Machine-learning estimates for real and hypothetical materials:

Q: What does ML-r2SCAN give for the (110) face of BaCaHgS3SeSn (No. 2)?
A: The adsorption energy of O by r2SCAN is 1.15 eV.

Task: estimate the ML-RPBE result for the (311) face of AgBa2Zn3 (No. 69).
Answer: adsorption energy of OOH by RPBE 1.93 eV

Q: What does an ML model of the study of adsorption in HSE06+D4 (starting from r2SCAN's structures) give for the (0001) face of 413 MAX phase AlN3Ti4?
A: The adsorption energy of H by HSE06+D4 is -1.64 eV.

Q: What does ML-r2SCAN give for the (001) face of RhSiSr (No. 129)?
A: The adsorption energy of OH by r2SCAN is -1.93 eV.

Q: What does ML-RPBE give for the (001) face of CaNTi2 (No. 12)?
A: The adsorption energy of N by RPBE is -1.22 eV.

Q: What does ML-RPBE give for the (10-11) surface of LiCo6Ge6 (P6/mmm)?
A: The adsorption energy of CO by RPBE is -1.86 eV.

Task: estimate the ML-RPBE result for the (010) surface of Ta2Si7 (Pbam).
Answer: adsorption energy of S by RPBE -1.14 eV

Q: What does ML-RPBE give for the (0001) face of BrCo2Mg2 (No. 194)?
A: The adsorption energy of O by RPBE is -0.34 eV.

Q: What does ML-r2SCAN give for the (001) face of Ca2N3V (No. 15)?
A: The adsorption energy of H by r2SCAN is -0.56 eV.

Q: What does ML-r2SCAN give for the (110) surface of Co8Au7In3 (Cmmm)?
A: The adsorption energy of F by r2SCAN is -0.37 eV.

Task: estimate the ML-RPBE result for the (01-12) surface of CsPd14AgAlS2 (P3).
Answer: adsorption energy of H by RPBE -0.36 eV

Q: What does an ML model of the study of adsorption in HSE06 (starting from r2SCAN's structures) give for the (110) face of Co6Ge3Ir6Mn4Rh2Sn3 (No. 44)?
A: The adsorption energy of F by HSE06 is -0.39 eV.

Task: estimate the ML-RPBE result for the (100) face of Ce3S3Sb (No. 198).
Answer: adsorption energy of N by RPBE -0.46 eV

Task: estimate the ML-RPBE result for the (11-24) face of CuLiSb (No. 187).
Answer: adsorption energy of H by RPBE 0.12 eV

Task: estimate the ML-RPBE result for the (0001) face of AlCV2 (No. 194).
Answer: adsorption energy of N by RPBE -2.25 eV

Q: What does ML-RPBE give for the (01-11) face of Be6C3N7ScZr6 (No. 156)?
A: The adsorption energy of H by RPBE is -0.30 eV.